Output of a DFT surrogate for possibly hypothetical materials:

- amorphous Sn15B12Se73: ML-r2SCAN with HSE06's shift (remark: a learned potential made the glass; this method failed a lab check) estimated E_Tauc 1.30 eV
- amorphous Si55Hf33Ca12 oxide: ML-r2SCAN with HSE06's shift (remark: a learned potential made the glass; this method failed a lab check) estimated E_Tauc 6.20 eV
- amorphous Y0.67Sc0.17Zr0.1Hf0.06O1.58: ML-r2SCAN with HSE06's shift (remark: a learned potential made the glass; this method failed a lab check) estimated E_Tauc 5.34 eV
- amorphous Ta59Co41 oxide: ML-r2SCAN with HSE06's shift (remark: a learned potential made the glass; this method failed a lab check) estimated E_Tauc 4.36 eV
- amorphous W0.93Si0.07O2.93: ML-r2SCAN with HSE06's shift (remark: a learned potential made the glass; this method failed a lab check) estimated E_Tauc 3.96 eV
- amorphous Ti0.78Nb0.15Si0.07O2.08: ML-r2SCAN with HSE06's shift (remark: a learned potential made the glass; this method failed a lab check) estimated E_Tauc 4.07 eV
- amorphous Si55B32Zr7Al6 oxynitride with 16% N: ML-r2SCAN with HSE06's shift (remark: a learned potential made the glass; this method failed a lab check) estimated E_Tauc 5.07 eV
- amorphous strontium boron oxynitride (B/(Sr+B) = 0.48, N/(N+O) = 0.34): ML-r2SCAN with HSE06's shift (remark: a learned potential made the glass; this method failed a lab check) estimated E_Tauc 4.15 eV
- amorphous In0.75Sn0.17Hf0.08O1.625: ML-r2SCAN with HSE06's shift (remark: a learned potential made the glass; this method failed a lab check) estimated E_Tauc 2.29 eV
- amorphous As32S47Se21: ML-r2SCAN with HSE06's shift (remark: a learned potential made the glass; this method failed a lab check) estimated E_Tauc 1.90 eV
- amorphous In51Ti22Sn19Co8 oxide: ML-r2SCAN with HSE06's shift (remark: a learned potential made the glass; this method failed a lab check) estimated E_Tauc 3.13 eV
- amorphous aluminum silicon zirconium oxynitride (Si/(Al+Si+Zr) = 0.41, Zr/(Al+Si+Zr) = 0.06, N/(N+O) = 0.33): ML-r2SCAN with HSE06's shift (remark: a learned potential made the glass; this method failed a lab check) estimated E_Tauc 4.42 eV
- amorphous Ge0.11Si0.22Sb0.23Te0.44: ML-r2SCAN with HSE06's shift (remark: a learned potential made the glass; this method failed a lab check) estimated E_Tauc 0.67 eV
- amorphous Ta74La13Nb13 oxide: ML-r2SCAN with HSE06's shift (remark: a learned potential made the glass; this method failed a lab check) estimated E_Tauc 4.55 eV
- amorphous La58Zr28Al7Ba7 oxynitride with 43% N: ML-r2SCAN with HSE06's shift (remark: a learned potential made the glass; this method failed a lab check) estimated E_Tauc 3.00 eV
- amorphous Ta0.64Hf0.26Ba0.1O2.22: ML-r2SCAN with HSE06's shift (remark: a learned potential made the glass; this method failed a lab check) estimated E_Tauc 4.81 eV
- amorphous Ge36Sb26Te38: ML-r2SCAN with HSE06's shift (remark: a learned potential made the glass; this method failed a lab check) estimated E_Tauc 0.33 eV
- amorphous zirconium aluminum barium oxide (Al/(Zr+Al+Ba) = 0.19, Ba/(Zr+Al+Ba) = 0.15): ML-r2SCAN with HSE06's shift (remark: a learned potential made the glass; this method failed a lab check) estimated E_Tauc 5.29 eV
- amorphous Si0.33Te0.3Se0.37: ML-r2SCAN with HSE06's shift (remark: a learned potential made the glass; this method failed a lab check) estimated E_Tauc 1.70 eV
- amorphous silicon boron aluminum oxynitride (B/(Si+B+Al) = 0.31, Al/(Si+B+Al) = 0.03, N/(N+O) = 0.18): ML-r2SCAN with HSE06's shift (remark: a learned potential made the glass; this method failed a lab check) estimated E_Tauc 5.91 eV
- amorphous Sr73La27 oxide: ML-r2SCAN with HSE06's shift (remark: a learned potential made the glass; this method failed a lab check) estimated E_Tauc 3.99 eV
- amorphous Sb0.51Te0.42S0.07: ML-r2SCAN with HSE06's shift (remark: a learned potential made the glass; this method failed a lab check) estimated E_Tauc 0.53 eV
- amorphous Ga0.32Se0.68: ML-r2SCAN with HSE06's shift (remark: a learned potential made the glass; this method failed a lab check) estimated E_Tauc 1.55 eV
- amorphous Zr0.75Pb0.25O1.75: ML-r2SCAN with HSE06's shift (remark: a learned potential made the glass; this method failed a lab check) estimated E_Tauc 3.84 eV
- amorphous Ta0.65Si0.35O2.325: ML-r2SCAN with HSE06's shift (remark: a learned potential made the glass; this method failed a lab check) estimated E_Tauc 4.93 eV
- amorphous Zr77Si23 oxynitride with 18% N: ML-r2SCAN with HSE06's shift (remark: a learned potential made the glass; this method failed a lab check) estimated E_Tauc 3.95 eV
- amorphous Co46Al36Ta18 oxynitride with 58% N: ML-r2SCAN with HSE06's shift (remark: a learned potential made the glass; this method failed a lab check) estimated E_Tauc 3.19 eV
- amorphous silicon zirconium boron oxynitride (Zr/(Si+Zr+B) = 0.22, B/(Si+Zr+B) = 0.14, N/(N+O) = 0.22): ML-r2SCAN with HSE06's shift (remark: a learned potential made the glass; this method failed a lab check) estimated E_Tauc 4.42 eV
- amorphous In0.42Hf0.39Nb0.19O1.885: ML-r2SCAN with HSE06's shift (remark: a learned potential made the glass; this method failed a lab check) estimated E_Tauc 4.03 eV
- amorphous Sb0.3Te0.56S0.14: ML-r2SCAN with HSE06's shift (remark: a learned potential made the glass; this method failed a lab check) estimated E_Tauc 0.66 eV
- amorphous Pb0.45In0.08Ge0.27As0.2: ML-r2SCAN with HSE06's shift (remark: a learned potential made the glass; this method failed a lab check) estimated E_Tauc 0.65 eV
- amorphous Ge0.23Si0.44As0.33: ML-r2SCAN with HSE06's shift (remark: a learned potential made the glass; this method failed a lab check) estimated E_Tauc 1.05 eV